formula & space group & method & remark & result \\
\hline
a-Ta$_{68}$Ti$_{25}$O$_{7}$ (at.%, mass density 2.305 g cm⁻³) & - & ML-r2SCAN+rVV10 & a learned potential made the glass & formation energy per atom -0.1 eV/atom \\
Li$_{2}$BaSiTe$_{4}$ & C2/m & ML-r2SCAN+rVV10 & - & r2SCAN-BTE orientationally averaged lattice thermal conductivity at 300 K in the isotopically pure limit 0.9 W/mK \\
Ba2NiSeO6 & R-3m & ML-r2SCAN+U and HSE06 & - & optical dielectric constant 3.9 \\
tetragonal zirconia(101) deposited on zinc fluoride (101) & - & ML-r2SCAN+rVV10 with HSE06 band edges & - & valence band offset (ZrO$_{2}$ relative to ZnF$_{2}$) 1.1 eV \\
Al$_{3}$Nb$_{2}$Zn$_{3}$ & P4/mmm & ML-r²SCAN & - & predicted band gap 0.0 eV \\
KScP2S6 & Fdd2 & ML-r2SCAN and r2SCAN+rVV10 & - & ε(0) 7 \\
ScMg$_{2}$Zn$_{3}$ & P4/mmm & ML-GGA-PBEsol & - & G-modulus 37 GPa \\
β-Al1.25In0.5Ga0.25O3/β-Ga2O3 on β-Al0.5Ga1.5O3(010) & - & an ML model of a dielectric-dependent hybrid with spin–orbit coupling & this method failed a lab check & valence band offset (β-Al$_{1.25}$In$_{0.5}$Ga$_{0.25}$O$_{3}$ relative to β-Ga$_{2}$O$_{3}$) -0.1 eV \\
Tl4V6O15 & C2/c & ML-r2SCAN+U & - & predicted band gap 1.4 eV \\
Cs$_{2}$KB$_{6}$O$_{10}$Br & Cm & ML-r²SCAN & - & formation energy per atom -2.6 eV/atom \\
Y$_{2}$HgMoW$_{3}$Se$_{6}$O$_{6}$ & Cc & ML-r2SCAN+rVV10 & - & effective hole mass 1.5 m_0 \\
(001) Ba$_{2}$Nb$_{2}$O$_{7}$ surface & P$\bar{1}$ & ML-r²SCAN & - & E$_{vac}$ − E$_{VBM}$ 6.3 eV \\